compound, method, interfacial energy σ [J/m^2]
AgZn deposited on AlGaN₂(101̄0), ML-r2SCAN, 1.5
HfRh deposited on Ge(001), ML-r2SCAN, 0.5
PdPb₂ deposited on Ge(111), ML-r2SCAN, 0.5
Re₂P deposited on AlN(0001), ML-r2SCAN, 2.4
CaAu₅ deposited on Ga₂AsSb(110), ML-r2SCAN, 0.1
PtCoO2 on BeTe(001), ML-r2SCAN, -3.3
ScP deposited on c-BN(001), ML-r2SCAN, 3.5
"V₃Ge deposited on Si(111), with segregated Ba", ML-r2SCAN, 0.5
ZrPd₃ deposited on ZnO(101̄0), ML-r2SCAN, 0.2
Mo₃Si deposited on CdS(101̄0), ML-r2SCAN, 1.4
Ru₂Si deposited on 6H-SiC(0001̄), ML-r2SCAN, 1.5
IrGe on GaN(10-10), ML-r2SCAN, 1.6
"Sc₅Si₃ deposited on Si(111), with segregated S", ML-r2SCAN, -0.1
VSi2 on diamond(111), ML-r2SCAN, 3.6
HfIr₃ deposited on AlGaN₂(0001̄), ML-r2SCAN, 1.8
TaN on CdZnTe2(001), ML-r2SCAN, -0.5